These calculated values have been blurred a little, so none is exact

| Crystal | System | Method | Remark | Result |
|---|---|---|---|---|
| 4H-SiC | single Cl atom replacing C with interstitial O as its nearest neighbour | approximate HSE06 | - | fixed-charge binding energy (q = 0) 2.97 eV |
| low quartz (SiO2) | first-neighbour pair formed by the Hf-on-Si substitution and P occupying one Si site | approximate HSE06 | Hf_Si–P_Si(-1) has rearranged away from the named sites; the host may rearrange around Hf_Si–P_Si(-1) | binding energy for E_F pinned at the conduction band's bottom 1.36 eV |